Surrogate-model predictions for real and hypothetical materials.

At the ML-r²SCAN+rVV10 with HSE06 band edges level, a film of platinum manganese (101) on BST50(100) [perovskite (110)] (remark: this method failed a lab check) shows an electron barrier height of 0.17 eV.
At the ML model of the study of adsorption in HSE06 (starting from r²SCAN's structures) level, the Ru12GaNb2C3N (11-20) surface (P3m1) shows a hybrid-DFT (HSE06) adsorption energy for *Cl of -2.06 eV.
At the ML-r²SCAN+rVV10 level, Cr3ScMg2Se8 (R-3m) shows an electron effective mass m* of 1.03 m₀.
According to ML-HSE06+SOC, InAs0.9375Sb0.0625/In0.6875Al0.3125As on GaSb(001) (remark: this method failed a lab check) has a ΔE_v (InAs0.9375Sb0.0625 relative to In0.6875Al0.3125As) of 0.12 eV.
According to ML-r²SCAN+rVV10 with HSE06 band edges, monolayer PtSe2 on Ni(110) (remark: this method failed a lab check) has an electron barrier height of 1.10 eV.
At the ML-HSE06+SOC level, the In0.25Ga0.75As0.4375P0.5625/aluminum arsenide interface, (001) orientation, at the in-plane lattice constant of InAs (remark: this method failed a lab check) shows a ΔE_c (AlAs relative to In0.25Ga0.75As0.4375P0.5625) of 0.42 eV.
At the ML-r²SCAN+rVV10 level, YCs3Se3 (C2/c) shows an isotropic average of the lattice thermal conductivity tensor at room temperature without isotopic disorder (phonon Boltzmann equation, r2SCAN meta-GGA) of 0.36 W/(m K).
At the ML-HSE06+SOC level, the In0.1875Ga0.8125As0.5625P0.4375/AlP0.0625As0.9375 interface, (001) orientation, at the in-plane lattice constant of GaAs (remark: this method failed a lab check) shows a ΔE_c (AlAs0.9375P0.0625 relative to In0.1875Ga0.8125As0.5625P0.4375) of 0.02 eV.